Crystal; Symmetry; Method; Interband contribution to ε2 at 1.25 eV
Sc4NGa8; I41md; ML-r2SCAN; 33.9
Nb3Sc2Ru; P4/mmm; ML-r2SCAN; 40.6
Sr2Pd4Zn3Ga; P-4m2; ML-r2SCAN; 28.3
BaAg2Si2; P4/nmm; ML-r2SCAN; 18.5
NbHfCrFe; Cmce; ML-r2SCAN; 31.0
Ta3Ti9PdPtW3; I4/mmm; ML-r2SCAN; 34.3
ordered Ba2.5Sr2.5In3; I4/mcm; ML-r2SCAN; 20.8
Pt2SnBi2; P21/m; ML-r²SCAN+rVV10; 36.3
CdNiHgGeSe3; P3m1; ML-r²SCAN+rVV10; 12.1
Ca2CuRhGe4; Amm2; ML-r2SCAN; 18.1
SiIn5; Cmmm; ML-r2SCAN; 54.3
Y2Ir4ZnFe3; P-4m2; ML-r2SCAN; 33.6
MgTi2Al3; P4/mmm; ML-r2SCAN; 30.7
La38AlV3In13Fe6; P-4m2; ML-r2SCAN; 34.9
NbRuRhPd; Pmmm; ML-r2SCAN; 44.5
Hf3Co3BC2N3; P4/nmm; ML-r2SCAN; 19.9
Sc2MgS; R3m; ML-r2SCAN; 21.3
Pd5AuSb2; Immm; ML-r2SCAN; 25.3
La5WAs2; Immm; ML-r2SCAN; 24.3
SrFe2Nb2; I4/mmm; ML-r2SCAN; 24.5
SrCoGa; P-62m; ML-r2SCAN; 26.3
SnMg3Ag2; P6/mmm; ML-r2SCAN; 39.6
Pd3CuAs; P21/m; ML-r2SCAN; 31.3
Mg6PtY5; P2/m; ML-r2SCAN; 25.9
Ti5NiRu4; P4/mmm; ML-r2SCAN; 24.0
Ti2LiSn4; Immm; ML-r2SCAN; 27.7
Ce3Tl; Pm-3m; ML-r2SCAN; 44.1
Ba7Y21Co17Sn4; Pmma; ML-r2SCAN; 23.6
Ca2Pd15Al2; R-3m; ML-r2SCAN; 30.3
Re2RuZn2P3; P3m1; ML-r²SCAN+rVV10; 14.9
Sc2Si8NiPd7; Pmc21; ML-r2SCAN; 21.1
BaCa2Zn9Cu4; P1; ML-r2SCAN; 32.7